Compound; Method; Remark; Work of separation [J/m²]
Pt3Ge(101)/Ag(111) junction; ML-r2SCAN+rVV10; this method failed a lab check; 2.6
F-43m CdS(110) on Pca21 PtGeSe(010), fit 2; ML-r2SCAN+rVV10; this method failed a lab check; 0.6
ZnSe(110)/AlTaO4(010) junction; ML-r2SCAN+rVV10; this method failed a lab check; 0.5
ZnTe(110)/Ag(111) junction; ML-r2SCAN+rVV10; this method failed a lab check; 1.0
ZrSe2(0001)/Cu2SnTe3(121) junction; ML-r2SCAN+rVV10; this method failed a lab check; 0.2
Fd-3m LiGa(100) on Pnma Sr2Ge(100); ML-r2SCAN+rVV10; this method failed a lab check; 1.2
BaAg2(112)/KNO3(11-20) junction; ML-r2SCAN+rVV10; this method failed a lab check; 0.7
Bi3Se4(0001)/Au(111) junction; ML-r2SCAN+rVV10; this method failed a lab check; 0.9
Fm-3m Ar(100) on P63mc BeO(10-10); ML-r2SCAN+rVV10; this method failed a lab check; 0.1
GaSb(110)/monoclinic BiVO4(010) junction; ML-r2SCAN+rVV10; this method failed a lab check; 0.5
CsAgO(110)/rhombohedral LaAlO3(10-14) junction; ML-r2SCAN+rVV10; this method failed a lab check; 0.5
MgF2(101)/GaF3(11-20) junction; ML-r2SCAN+rVV10; this method failed a lab check; 1.9